Compound	Space group	Method	Electron effective mass [m0]
I16H28Cl2Pt	P-1	ML-r²SCAN+rVV10	1.3
Ba2(GeN2)IF	Cm	ML-r²SCAN+rVV10	0.5
LuSiO2N	C2/c	ML-r²SCAN	0.5
K2Gd2O5(C2O4)2·2H2O	P2_1/c	ML-r²SCAN+U+rVV10	31
C6H4NdO2Cl	C2/c	ML-r²SCAN+rVV10	4
C16H24CaN6O10S4	P-1	ML-r²SCAN+rVV10	9
FrBCl4	Pmn21	ML-r²SCAN+rVV10	0.5
SrSb2O6 (strontium metaantimonate)	Pbam	ML-r²SCAN	0.4
C3H5N7O5	P2_1	ML-r²SCAN+rVV10	13
Sr3NbAl3I3O20	Pna21	ML-r²SCAN	2.7
Ba2Cd2P3	C2/m	ML-r²SCAN+rVV10	0.4
V4IrWS7O7	P1	ML-r²SCAN+U	5